{"compound": "HgHSe", "space_group": "P2_1/c", "method": "ML-HSE06", "estimated minimum direct energy gap [eV]": 1.93}
{"compound": "Na2TiN2", "space_group": "C2/c", "method": "ML-r2SCAN", "estimated minimum direct energy gap [eV]": 2.26}
{"compound": "Pr2Mg2Zn7Sn16O44", "space_group": "P2_1", "method": "ML-HSE06", "remark": "4f levels left out", "estimated minimum direct energy gap [eV]": 3.29}
{"compound": "LiMgN", "space_group": "P6_3mc", "method": "ML-r2SCAN", "estimated minimum direct energy gap [eV]": 2.78}
{"compound": "Rb3Ca2F7", "space_group": "C2/c", "method": "ML-HSE06", "estimated minimum direct energy gap [eV]": 8.37}
{"compound": "Sr3CrN4", "space_group": "Pmn2_1", "method": "ML-r2SCAN", "estimated minimum direct energy gap [eV]": 1.75}
{"compound": "Sb7TeN7O", "space_group": "Pnnm", "method": "ML-r²SCANh", "estimated minimum direct energy gap [eV]": 1.51}
{"compound": "Sr2W2O7", "space_group": "C2/c", "method": "ML-r²SCAN+U", "estimated minimum direct energy gap [eV]": 1.22}
{"compound": "Ba3Th2HfAs6", "space_group": "C2/m", "method": "ML-r²SCAN+rVV10", "estimated minimum direct energy gap [eV]": 0.46}
{"compound": "HRaVO4", "space_group": "Cmcm", "method": "ML-HSE06", "estimated minimum direct energy gap [eV]": 5.11}
{"compound": "Sb4H4Ag2O4S", "space_group": "P2_1/c", "method": "ML-r²SCAN+rVV10", "estimated minimum direct energy gap [eV]": 2.17}
{"compound": "Ca2AlSbO6", "space_group": "P2_1/c", "method": "ML-r²SCAN+rVV10", "estimated minimum direct energy gap [eV]": 4.22}
{"compound": "Cu2Ti2O5Br2", "space_group": "P-4", "method": "ML-r²SCAN+U", "estimated minimum direct energy gap [eV]": 1.29}
{"compound": "Sr4Ga2O9", "space_group": "Pnnm", "method": "ML-HSE06", "estimated minimum direct energy gap [eV]": 4.57}
{"compound": "K3AmSb2", "space_group": "P-3m1", "method": "ML-r2SCAN", "estimated minimum direct energy gap [eV]": 0.33}
{"compound": "SrMnO2", "space_group": "Pmmn", "method": "ML-HSE06", "estimated minimum direct energy gap [eV]": 3.08}